Values estimated by a neural network for known or invented materials (not first-principles results).

With ML-r²SCAN, we obtain for Fe1 N2 Ti4 (110) (Cmcm) an E_surf of 2.5 J/m².
Calculations on C4 Ir1 Zr6 (110) (Cmcm) with ML-r²SCAN yield an E_surf of 2.3 J/m².
Calculations on Al8 In23 Lu1 P32 (001) (P-42m) with ML-r²SCAN yield an E_surf of 1.0 J/m².
Calculations on Al1 Co3 (110) (Cccm) with ML-r²SCAN+rVV10 yield an E_surf of 2.6 J/m².